Neural-network predictions for real and hypothetical materials:

Compound & Space group & Functional & Result \\
\hline
Sc15Si2Sn3Pt4Rh6 & P4/mmm & ML-DFT-r2SCAN & solar absorptance of an opaque sample 44 % \\
Nb2RhO6F & Imma & ML-DFT-r2SCAN & transverse contraction ratio 0.30 \\
Pd15Ni2CoMn2 & Pmmm & ML-DFT-r2SCAN & minimum plasma frequency 4.7 eV \\
CrCaF6 & R-3 & ML-r2SCAN+U shifted to the HSE06 gap & birefringence Δn at long wavelengths 0.010 \\